Surrogate-model predictions

According to estimated r2SCAN+rVV10, Pm-3m LaSn3(100) on R-3c LaCuO3(01-12) has a work per unit area to separate the interface into two free surfaces of 4.62 J m-2.

According to estimated r2SCAN+rVV10, a film of cubic Y2C3 (110) on trigonal Zr5Te6 (10-11) has a work per unit area to separate the interface into two free surfaces of 1.41 J m-2.

According to estimated r2SCAN+rVV10, a film of trigonal Nd2O2S (0001) on monoclinic YTaO4 (010) has a work per unit area to separate the interface into two free surfaces of 1.24 J m-2.

According to estimated r2SCAN+rVV10, Cd(0001) on N-ended TaN(0001) (tungsten carbide structure) (remark: this method has passed no lab check, and failed one on pairs that react) has a reversible work per unit area to separate the interface into two free surfaces of 1.53 J m-2.

At the estimated r2SCAN+rVV10 level, a film of tetragonal LaOF (001) on tetragonal ZrO2 (001) shows a work per unit area to separate the interface into two free surfaces of 1.87 J m-2.

According to estimated r2SCAN+rVV10, a film of tetragonal PdHg (110) on orthorhombic NiB (111) has a work per unit area to separate the interface into two free surfaces of 2.27 J m-2.

According to estimated r2SCAN+rVV10, a film of orthorhombic HfGeTe4 (010) on orthorhombic Ag2SO4 (011) has a work per unit area to separate the interface into two free surfaces of 0.39 J m-2.

According to estimated r2SCAN+rVV10, a film of cubic Au (111) on cubic BaSnO3 (110) (remark: this method failed a lab check: work of separation) has a work per unit area to separate the interface into two free surfaces of 1.02 J m-2.

According to estimated r2SCAN+rVV10, Fm-3m PtIn2(110) on Pnma NaMgF3(001) (remark: this method failed a lab check: work of separation) has a work per unit area to separate the interface into two free surfaces of 0.41 J m-2.

At the estimated r2SCAN+rVV10 level, a film of orthorhombic TlAgTe (001) on rhombohedral AlF3 (0001) shows a work per unit area to separate the interface into two free surfaces of 0.7 J m-2.

At the estimated r2SCAN+rVV10 level, R-3m Bi3Se4(0001) on I4/mcm Ta2Ni(101) shows a work per unit area to separate the interface into two free surfaces of 3.24 J m-2.

At the estimated r2SCAN+rVV10 level, a film of cubic ScSe (100) on tetragonal Zr5Te4 (110) shows a work per unit area to separate the interface into two free surfaces of 0.88 J m-2.

According to estimated r2SCAN+rVV10, a film of orthorhombic Rb2PtS2 (001) on cubic SrTe (100) has a work per unit area to separate the interface into two free surfaces of 0.23 J m-2.

At the estimated r2SCAN+rVV10 level, Fm-3m Ca(111) on Pm-3n V3Si(100) shows a work per unit area to separate the interface into two free surfaces of 2.25 J m-2.

According to estimated r2SCAN+rVV10, a film of rhombohedral KPrO2 (10-14) on cubic SrN2O6 (110) has a work per unit area to separate the interface into two free surfaces of 0.68 J m-2.

At the estimated r2SCAN+rVV10 level, a film of tetragonal La2BiO2 (103) on cubic La (100) shows a work per unit area to separate the interface into two free surfaces of 1.58 J m-2.

At the estimated r2SCAN+rVV10 level, Be (0001) on top of VN (110) (remark: this method has passed no lab check, and failed one on pairs that react) shows a reversible work per unit area to separate the interface into two free surfaces of 3.07 J m-2.

According to estimated r2SCAN+rVV10, a film of W (110) [Im-3m] on trigonal Li2ZrF6 (10-11) (remark: this method failed a lab check: work of separation) has a work per unit area to separate the interface into two free surfaces of 0.39 J m-2.

According to estimated r2SCAN+rVV10, a film of cubic TbHg (111) on cubic ScAuSn (110) (remark: this method failed a lab check: work of separation) has a work per unit area to separate the interface into two free surfaces of 2.24 J m-2.

At the estimated r2SCAN+rVV10 level, a film of rhombohedral Sb2Te3 (0001) on cubic InAs (111)A shows a work per unit area to separate the interface into two free surfaces of 0.37 J m-2.

At the estimated r2SCAN+rVV10 level, a film of monoclinic MoO2 (10-1) on cubic CoSi2 (110) shows a work per unit area to separate the interface into two free surfaces of 1.95 J m-2.

According to estimated r2SCAN+rVV10, a film of cubic Th (100) on trigonal La2O3 (0001) (remark: this method failed a lab check: work of separation) has a work per unit area to separate the interface into two free surfaces of 1.54 J m-2.

According to estimated r2SCAN+rVV10, Pm-3m TmIn3(110) on Fd-3m HfW2(110) has a work per unit area to separate the interface into two free surfaces of 3.37 J m-2.

According to estimated r2SCAN+rVV10, a film of tetragonal NbRu (101) on rhombohedral CuInO2 (01-12) (remark: this method failed a lab check: work of separation) has a work per unit area to separate the interface into two free surfaces of 2.41 J m-2.